Estimated by a model fitted to DFT

Task: estimate the ML-estimated r²SCAN+rVV10 result for Mg(0001) [P6$_3$/mmc] on a BiVO$_4$(010) [Pbcn] substrate (remark: this method failed a lab check: work of separation).
Answer: work of separation 1.4 J/m²

Task: estimate the ML-estimated r²SCAN+rVV10 result for CdSnP$_2$(100) [I$\bar{4}$2d] on a CuAlO$_2$(01$\bar{1}$2) [R$\bar{3}$m] substrate.
Answer: work of separation 0.6 J/m²

Task: estimate the ML-estimated r²SCAN+rVV10 result for CuPd(110) bonded to Ni$_2$B(112) (remark: this method has passed no lab check, and failed one on pairs that react).
Answer: work of separation 3.9 J/m²

Q: What does ML-estimated r²SCAN+rVV10 give for Ti$_2$GaC(0001) [P6$_3$/mmc] on a RbDyO$_2$(0001) [R$\bar{3}$m] substrate (remark: this method failed a lab check: work of separation)?
A: The work of separation is 0.4 J/m².

Task: estimate the ML-estimated r²SCAN+rVV10 result for RuAl(110) bonded to KMgF$_3$(110) (remark: this method failed a lab check: a work of adhesion's change between two substrates).
Answer: work of separation 0.6 J/m²

Q: What does ML-estimated r²SCAN+rVV10 give for Pt(001) bonded to N-ended tungsten carbide-type TaN(10$\bar{1}$2) (remark: this method has passed no lab check, and failed one on pairs that react)?
A: The work of separation is 2.6 J/m².

Q: What does ML-estimated r²SCAN+rVV10 give for NbSe$_3$(10$\bar{1}$) [P2$_1$/m] on a V(110) [Im$\bar{3}$m] substrate?
A: The work of separation is 2.6 J/m².

Q: What does ML-estimated r²SCAN+rVV10 give for P63/mmc ZrNi3(10-10) on P63/mmc Lu(10-10)?
A: The work of separation is 4.2 J/m².